Estimates, from a fitted model

For each compound: ML-estimated bandgap [eV]; ML-estimated Young's modulus [GPa]; ML-estimated formation energy [eV/atom]
Ca2O6SnZr 4.4 217 -3.1
GdAgSO 2.5 100 -2.1
K4GaMo2SeCl13 1.7 22.4 -1.6
Cs2Mn2.96Ni0.04Te4 1.8 23.8 -0.8
Mn2TeS (P63mc) 2.5 42.9 -0.74
BiSBr0.89Cl0.11 1.9 33.4 -0.58
KBiCl4O12 4.8 27.8 -0.42
AgBiTe2SePd 0.17 40.3 -0.29
Na0.5K0.5NiPO4 4.3 105 -2.2
rhombohedral Li2SrSiSe4 (R3c, no. 161) 3.3 46.8 -1.4
ZnHg3Se2Cl3.4Br0.6 2.3 27.8 -0.78
K2SbGaSe4 1.8 27.5 -0.9
Pd0.99Rh0.01S 1.0 90 -0.39
GdAsS3 2.0 60 -1.3
Mn0.8Fe1.2SiSe4 (Pnma) 1.4 54 -0.59
Tb2.3Bi0.7Si2Se8I 1.6 48.4 -1.2
Al0.85Ga0.15As0.51Sb0.49 1.5 87 -0.40
BiCuOS0.62Se0.38 0.9 88 -0.76
ZrPN3 3.1 278 -1.2
Ca3BCNCl2 2.9 63 -1.6
PrOF 5.6 153 -4.2
InHg4AsBr5 2.2 23.5 -0.58
Ba3Sr3Cd6Ga2As10 0.8 69 -0.80
SbGa2S4 (P4/nnc) 2.2 43.2 -0.71
YHP2Se7·3H2O 2.7 21.9 -0.9
ZnHg3(TeCl2)2 2.6 27.7 -0.76
F2 6.1 8.9 -0.22
Bi1.7Pr0.3Zr2O7 3.4 148 -2.8
Ge2S3 2.4 34.3 -0.42
Rb3Ag9(PO4)4 2.9 40.7 -1.6
KBaP0.2As0.8S4 3.0 26.8 -1.3
Li3GdSb2 0.60 75 -0.9